ML-HSE06 + spin-orbit coupling predicts that the AlAs–GaAs<sub>1−x</sub>Sb<sub>x</sub> (x = 0.25) heterointerface (substrate: Si<sub>0.5</sub>Ge<sub>0.5</sub>(001)) (remark: this method failed a lab check) has a ΔE<sub>c</sub> (second layer relative to the first layer) of 0.10 eV.